Estimated by a model fitted to DFT

Within ML-predicted r2SCAN+rVV10, the YH2 (110)/TbMg (110) interface is found to have a W_sep of 1.8 J/m^2.

Within ML-predicted r2SCAN+rVV10, Cmc21 MoP2(010) on Pmc21 AlGaN2(010) [wurtzite (10-10)] (remark: this method failed a lab check: work of separation) is found to have a W_sep of 2.2 J/m^2.

Within ML-predicted r2SCAN+rVV10, the ScAl3 (111)/Pm (0001) interface is found to have a W_sep of 2.3 J/m^2.

Within ML-predicted r2SCAN+rVV10, the Cu (110)/YNiSb (100) interface (remark: this method failed a lab check: work of separation) is found to have a W_sep of 2.4 J/m^2.